# Predictions of a model fitted to DFT (not first-principles results)

Within ML-r2SCAN, a ScCu₂Ga contact to ZnS(110) is found to have a specific interface energy γ_i of -0.6 J/m².
Gd2Sc2PdO7 (space group P-1) (at 300 K) was studied in ML-r2SCAN, where its lattice contribution to thermal conductivity in the isotopically pure limit equals 4 W/(m K).
Within ML-HSE06, the BaCa₃RhGaO₇ (0 1 1̄) surface (space group P1, #1) (from the bulk band edges) is found to have an ionization potential (IP) of 4.3 eV.
Within ML-r²SCAN with HSE06 band edges, the F(Se) defect in Cu₂ZnSnSe₄ (space group I4̄, #82) (in the growth that favours it most) (remark: further charges may be stable) is found to have a formation energy for E_F in the middle of the band gap of 1.3 eV.
NiIrSn₄ (space group I4/mcm, #140) was studied in ML-r2SCAN, where its E_f equals -0.2 eV atom⁻¹.
CaSn2As2 (space group R-3m) was studied in ML-r²SCAN+rVV10, where its bulk elastic modulus equals 49 GPa.
CsCuWS₄ (space group P2₁/m, #11) was studied in ML-r²SCAN+rVV10, where its E_f equals -0.8 eV atom⁻¹.
MgFeTe2 (space group P-4m2) was studied in ML-r²SCAN+rVV10, where its predicted band gap equals 0.8 eV.